Estimates from a network trained on simulations (not first-principles results):

In7BSe20 [Cm, no. 8]
functional: ML-r2SCAN+rVV10 and r2SCAN
absolute value of the hydrostatic piezoelectric modulus d_h: 9.43 pC/N

gallium monofluoride (GaF) [C2, no. 5]
functional: ML-r2SCAN+rVV10 and r2SCAN
absolute value of the hydrostatic piezoelectric modulus d_h: 7.45 pC/N